Estimated by a model fitted to DFT

With ML-estimated HSE, we obtain for W hopping between interstitial positions in CSi (P6$_3$mc, hexagonal) (4H, 2+ charge state) a migration barrier of 2.87 eV. With ML-predicted HSE, we obtain for Ni migration by the interstitial mechanism in ZnO (P63mc) (wurtzite, charge +3) a migration barrier of 0.87 eV.